# Machine-learning estimates for materials that may not exist (not first-principles results)

We ran ML-DD-RSH-CAM on sulfur on the zinc site in magnesium zinc sulfide (Mg3ZnS4) [P-43m] (remark: further charges may be stable) and found that its charge-state transition level (0/-) referenced to the VBM is 2.97 eV.
When AuIn15Ga16Sb32 [I-4m2] is calculated with ML-r2SCAN+rVV10, the predicted band gap Eg is 0.00 eV.
We ran ML-r2SCAN on the (10-12) facet of LaRh5 intermetallic [P6/mmm] and found that its E_vac − EF is 4.05 eV.
We ran ML-GW (G0W0@HSE06) on Ba2LuSn2Bi3S12 [Cmm2] and found that its predicted band gap Eg is 2.43 eV.
We ran ML-HSE06 + SOC on the Si1−xGex (x = 0.96875)/Si1−xGex (x = 0.5) interface, strained to Ge (001) (remark: this method failed a lab check) and found that its conduction band offset (Si0.5Ge0.5 relative to Si0.03125Ge0.96875) is -0.35 eV.
We ran ML-r2SCAN with HSE06 band edges on antimony on the copper site in CuPdSbSe3 [P212121] (remark: further charges may be stable) and found that its charge-state transition level (+/0) referenced to the VBM is 0.88 eV.
When AuNiCu intermetallic [Pmma] is calculated with ML-r2SCAN, the shear modulus μ is 46.3 GPa.
When aluminum replacing selenium in thorium selenide (Th2Se5) [Pbcn] is calculated with ML-HSE06 (remark: further charges may be stable), the charge-state transition level (0/-) referenced to the VBM is 0.39 eV.
We ran ML-r2SCAN+rVV10 with HSE06 band edges on Fm-3m KF(100) on P21/c NdSe2(100) (remark: 4f levels left out) and found that its valence band offset (KF relative to NdSe2) is -4.31 eV.
When amorphous B0.8Hf0.2O1.6 on InGaAs2 is calculated with ML-r2SCAN with hybrid band edges (remark: a learned potential made the glass; this method failed a lab check), the conduction band offset (B0.8Hf0.2O1.6 relative to InGaAs2) is 4.40 eV.
We ran ML-HSE06 + SOC on the Si0.1875Ge0.6875Sn0.125/Si1−xGex (x = 0.5) interface, strained to Sn0.59Ge0.41 (001) (remark: this method failed a lab check) and found that its conduction band offset (Si0.5Ge0.5 relative to Si0.1875Ge0.6875Sn0.125) is -0.23 eV.
When cubic ScSb(100)/cubic Ni3Si(111) is calculated with ML-r2SCAN+rVV10 (remark: this method failed a lab check), the work of interfacial separation is 2.24 J/m^2.
When the (101) facet of C5H9N2O8Sm [C2221] is calculated with ML-r2SCAN+rVV10, the surface energy γ is 0.46 J/m^2.
When copper aluminum germanide (Cu5AlGe) [P4/mmm] is calculated with ML-r2SCAN, the Drude plasma energy ħΩ_p is 7.72 eV.
When SrZn2InAl intermetallic [I4mm] is calculated with ML-r2SCAN, the predicted band gap Eg is 0.00 eV.
We ran ML-r2SCAN on MgZr3Ir4 intermetallic [R-3m] and found that its E_form is -0.83 eV/atom.
When the (001) surface of Sr2BN2F [Pnma] (from the bulk band edges) is calculated with ML-r2SCAN, the E_vac − E_VBM is 4.49 eV.
We ran ML-r2SCAN+rVV10 on trigonal MgBr2(0001)/orthorhombic Zn2SnO4(001) [spinel (100)] (remark: this method failed a lab check) and found that its work of interfacial separation is 0.33 J/m^2.
We ran ML-r2SCAN+rVV10 on Pb2P2S6 [P21/c] and found that its directionally averaged lattice thermal conductivity κl at room temperature for a monoisotopic composition (Peierls–Boltzmann equation, r2SCAN) is 0.57 W/mK.
We ran ML-r2SCAN+rVV10 on cubic PrMg(110)/orthorhombic Ta3N5(001) (remark: this method failed a lab check) and found that its work of interfacial separation is 2.84 J/m^2.
We ran ML-r2SCAN on platinum aluminum germanide (Pt8Al2Ge) [C2/m] and found that its predicted band gap Eg is 0.00 eV.
We ran ML-HSE06 on BaGaSi5O2N7 [P1] and found that its predicted band gap Eg is 5.19 eV.
We ran ML-r2SCAN on La12Ga3Ge [P-62m] and found that its Drude plasma energy ħΩ_p is 2.10 eV.
When amorphous Ti57N31H12 at 2.402 g/cm³ is calculated with ML-r2SCAN+rVV10 (remark: a learned potential made the glass), the formation energy relative to the pure elements is -1.13 eV/atom.